Surrogate-model predictions

{"formula": "HfO2", "sg": "Pca2_1", "case": "complex of a beryllium interstitial defect and an yttrium atom occupying a hafnium lattice site", "xc": "surrogate hybrid DFT (HSE06)", "binding energy (positive if they attract) (Y_Hf(-1) + Be_i(0) → Y_Hf–Be_i(-1)) [eV]": 0.2}
{"formula": "wurtzite AlN", "sg": "P63mc", "case": "Cl on N's site next to Ti on Al's site", "xc": "ML-hybrid DFT (HSE06)", "binding energy (positive if they attract) (Cl_N(0) + Ti_Al(-1) → Cl_N–Ti_Al(-1)) [eV]": 1.07}